{"formula": "Sc27Co7Sn6Rh2", "sg": "Pmn21", "xc": "ML-DFT-r2SCAN", "volume per atom [Å3/atom]": 20.2}